Predictions of a model fitted to DFT (not calculations):

formula & space group & system & method & γ_surf [J/m^2] \\
\hline
Ca4Al2Si2O11 & C2 & (20-1) surface & ML-DFT (r2SCAN) & 1.28 \\